Machine-learning estimates, not calculations

ML-estimated r²SCAN+rVV10 predicts that ZrSi2-type HfGe2(010) on top of monoclinic TaAs2(20-1) has a work of separation of 2.31 J/m².